# Surrogate-model predictions for materials that may not exist (not simulated directly)

According to ML-r2SCAN meta-GGA, NaNbCu₂BO₂F₉ [P1] has a mean electron effective mass of 23.8 electron masses. According to ML-r²SCAN+U, AlCrUO₆ [P3̄1c] has an estimated band gap of 1.48 eV. According to ML-r2SCAN meta-GGA, Li₁₄Mg₂O₉ [Fm3̄m] has a mean electron effective mass of 0.58 electron masses. At the ML-r2SCAN meta-GGA level, amorphous SiO₂/HfO₂ with a mixed-oxide dipole layer (75% V, 25% Ga) (remark: a learned potential made the glass; this method failed a lab check; the HfO2 is largely crystalline) shows a threshold shift of -0.105 V. According to ML-r2SCAN meta-GGA, Rh₂Ir₃S₈ [C2/m] has a plasma frequency of 1.75 eV. At the ML-HSE06 + spin-orbit coupling level, the In₀.₀₆₂₅Al₀.₄₃₇₅Ga₀.₅N–AlGaN (Al fraction 0.625) heterointerface on a (0001) GaN substrate (remark: this method failed a lab check) shows a hole barrier from the first layer into the second of 0.13 eV. At the ML-r2SCAN meta-GGA level, the interface between crystalline Sb₃AlC₄ and a-HfO₂ (remark: a learned potential made the glass; this method failed a lab check) shows an effective work function of 4.03 eV. According to an ML model of a learned potential, non-crystalline Ga–Ge–Si–Te–Se (5 at.% Ga, 15 at.% Ge, 15 at.% Si, 13 at.% Te and 52 at.% Se) has a density of 3.98 g/cm³. At the ML-r²SCAN with HSE06's shift level, non-crystalline In–Ge–As–S (9 at.% In, 30 at.% Ge, 42 at.% As and 19 at.% S) (remark: a learned potential made the glass; this method failed a lab check) shows an estimated Tauc gap of 0.61 eV. According to ML-r2SCAN meta-GGA, non-crystalline Hf₀.₃₇Si₀.₂₇Nb₀.₂₅Y₀.₁₁Ox (remark: a learned potential made the glass) has a static dielectric constant of 14.0. According to ML-HSE06, on the structure from r²SCAN+U, V₇Bi₈BrO₃₂ [P1̄] has an electronic permittivity of 5.20. According to ML-r2SCAN meta-GGA, Sc4SrAl [Cmmm] has an estimated band gap of 0.00 eV.